# Properties predicted by machine learning for materials that may not exist

Task: estimate the ML-DFT (r2SCAN) result for the (100) surface of BaAu2Ir2 in P21/m.
Answer: vacuum work function 3.6 eV

Q: What does ML-r2SCAN with HSE06 band edges give for Si_Se in Si(SeO₃)₂ in P2₁/c (remark: further charges may be stable)?
A: The (0/−) CTL above the VBM is 4.2 eV.

Q: What does ML-DFT (r2SCAN) give for the (100) Ag₂MgSiSe₄ surface in I4̄2m?
A: The VBM depth below vacuum is 5.7 eV.

Task: estimate the ML-hybrid DFT (HSE06) result for amorphous SiMgON (33 at.% Si, 2.1 at.% Mg, 58.4 at.% O and 6.5 at.% N) (remark: a learned potential made the glass).
Answer: predicted bandgap energy with band tails included 5.2 eV

Q: What does ML-r2SCAN+rVV10 with HSE06 band edges give for monolayer tin monosulfide contacted by copper(110) (remark: this method failed a lab check)?
A: The n-SBH is 0.7 eV.

Q: What does ML-DD-RSH-CAM give for Si_Zr in Sr₆ZrO₈ in Fm3̄m (remark: further charges may be stable)?
A: The (+/0) CTL above the VBM is 2.1 eV.

Q: What does ML-r2SCAN+rVV10 give for RbHoS₂(101̄4)/InGa₃N₄(010) [wurtzite (11-20)] (remark: this method failed a lab check)?
A: The work of separation is 1.1 J/m2.

Task: estimate the ML-DFT (r2SCAN) result for ErMg2Zr6Ge16Pd7 in Amm2.
Answer: electrical resistivity at 300 K 51 uOhm cm

Q: What does ML-r2SCAN+rVV10 give for TaMn₃(010) [Pmmn]/niobium arsenide (001) (remark: this method failed a lab check)?
A: The work of separation is 4.5 J/m2.

Task: estimate the ML-r2SCAN+rVV10 result for the (001) La₆Y₂Te₃Se surface in C2/m.
Answer: vacuum work function 3.1 eV

Q: What does ML-r2SCAN with HSE06 band edges give for interstitial Ca in SrCa7Zr12O32 in Cm (in the growth that favours it most) (remark: further charges may be stable)?
A: The formation energy ΔE_f with the Fermi level at the center of the bandgap is -1.5 eV.

Q: What does ML-r2SCAN+rVV10 give for silver gallium sulfide (101)/cubic zinc sulfide (110), fit 2 (remark: this method failed a lab check)?
A: The work of separation is 0.5 J/m2.